Properties predicted by machine learning for possibly hypothetical materials (not simulated directly):

Calculations on the Mo3Au/a-Al2O3 interface, with 7 O/nm² at the interface with ML-r2SCAN meta-GGA (remark: a learned potential made the glass) yield a rigid work of separation of 1.94 J m-2.
With ML-r2SCAN meta-GGA, we obtain for the Al3Ga/a-HfO2 interface, with 4.5 O/nm² at the interface (remark: a learned potential made the glass) a rigid work of separation of 3.23 J m-2.
With ML-r2SCAN meta-GGA, we obtain for the Fe3Bi/a-ZrO2 interface (remark: a learned potential made the glass) a rigid work of separation of 0.22 J m-2.
Calculations on the Y3Ca/a-HfO2 interface with ML-r2SCAN meta-GGA (remark: a learned potential made the glass) yield a rigid work of separation of 3.56 J m-2.
With ML-r2SCAN meta-GGA, we obtain for SrY on amorphous HfO2 (remark: a learned potential made the glass) a rigid work of separation of 2.97 J m-2.
Calculations on the crystalline Mo3Ta/a-HfSiO4 interface, with 7 O/nm² at the interface with ML-r2SCAN meta-GGA (remark: a learned potential made the glass) yield a rigid work of separation of 1.49 J m-2.
With ML-r2SCAN meta-GGA, we obtain for the Zn3Ni/a-HfO2 interface (remark: a learned potential made the glass) a rigid work of separation of 0.98 J m-2.
Calculations on the AgAl/a-HfO2 interface, with 2 O/nm² at the interface with ML-r2SCAN meta-GGA (remark: a learned potential made the glass) yield a rigid work of separation of 2.74 J m-2.
With ML-r2SCAN meta-GGA, we obtain for the CrHf/a-Al2O3 interface, with 2 O/nm² at the interface (remark: a learned potential made the glass) a rigid work of separation of 3.26 J m-2.
Calculations on the Zn3Pd/a-ZrO2 interface with ML-r2SCAN meta-GGA (remark: a learned potential made the glass) yield a rigid work of separation of 0.93 J m-2.
Calculations on the BeIn/a-Al2O3 interface with ML-r2SCAN meta-GGA (remark: a learned potential made the glass) yield a rigid work of separation of 1.37 J m-2.
With ML-r2SCAN meta-GGA, we obtain for the Mg3Nb/a-HfO2 interface, with 2 O/nm² at the interface (remark: a learned potential made the glass) a rigid work of separation of 2.57 J m-2.
Calculations on the crystalline TiGa/a-HfO2 interface, with 4.5 O/nm² at the interface with ML-r2SCAN meta-GGA (remark: a learned potential made the glass) yield a rigid work of separation of 3.46 J m-2.
With ML-r2SCAN meta-GGA, we obtain for the PbMo/a-ZrO2 interface (remark: a learned potential made the glass) a rigid work of separation of 0.35 J m-2.
With ML-r2SCAN meta-GGA, we obtain for the largely disordered Lu/a-Al2O3 interface (remark: a learned potential made the glass) a rigid work of separation of 4.92 J m-2.
With ML-r2SCAN meta-GGA, we obtain for the crystalline TiV/a-ZrO2 interface, with 7 O/nm² at the interface (remark: a learned potential made the glass) a rigid work of separation of 3.53 J m-2.